Surrogate-model predictions

tetragonal TaRu(111)/anti-ThCr2Si2-type La₂BiO₂(101) interface by ML-estimated r²SCAN+rVV10 -> work of separation 2.65 J/m²
cubic Cu₃Au(100)/orthorhombic PtSi(100) interface by ML-estimated r²SCAN+rVV10 -> work of separation 3.23 J/m²
marcasite-type NiSb₂(101)/cubic ScPtSb(100) interface by ML-estimated r²SCAN+rVV10 (remark: this method failed a lab check: work of separation) -> work of separation 1.76 J/m²
Fm-3m Ac(110) on Fddd TiSi2(010) by ML-estimated r²SCAN+rVV10 -> work of separation 2.3 J/m²
orthorhombic HfSi₂(010)/orthorhombic PtSi(100) interface by ML-estimated r²SCAN+rVV10 -> work of separation 3.68 J/m²
Fm-3m Fe3Al(100) on R-3m RbLuSe2(0001) by ML-estimated r²SCAN+rVV10 (remark: this method failed a lab check: work of separation) -> work of separation 0.32 J/m²
tetragonal Zr₉S₂(001)/cubic YPo(100) interface by ML-estimated r²SCAN+rVV10 -> work of separation 1.78 J/m²
rhombohedral ZnSnF₆(01-12)/orthorhombic K₂SO₄(100) interface by ML-estimated r²SCAN+rVV10 -> work of separation 0.47 J/m²
hexagonal NbSe₂(0001)/anti-ThCr2Si2-type Gd₂BiO₂(101) interface by ML-estimated r²SCAN+rVV10 -> work of separation 1.11 J/m²
Pm-3n Nb3Au(110) on Fm-3m ScB12(110) by ML-estimated r²SCAN+rVV10 -> work of separation 5.75 J/m²
Pm-3n Mo3Ga(110) on Pm-3m SrTiO3(110) by ML-estimated r²SCAN+rVV10 (remark: this method failed a lab check: work of separation) -> work of separation 2 J/m²
tetragonal NbAs(101)/tetragonal Cs₂HgO₂(001) interface by ML-estimated r²SCAN+rVV10 (remark: this method failed a lab check: work of separation) -> work of separation 0.38 J/m²
tetragonal Cu₂ZnSnSe₄(100)/cubic SrTiO₃(100) interface by ML-estimated r²SCAN+rVV10 -> work of separation 0.38 J/m²
rhombohedral CuInO₂(01-12)/rhombohedral BaTiF₆(11-20) interface by ML-estimated r²SCAN+rVV10 -> work of separation 0.73 J/m²
α-Al(111)/B2 PrHg(111) interface by ML-estimated r²SCAN+rVV10 -> work of separation 1.91 J/m²
Fm-3m DyH2(110) on C2/m BaBiO3(111) by ML-estimated r²SCAN+rVV10 (remark: this method failed a lab check: work of separation) -> work of separation 3.12 J/m²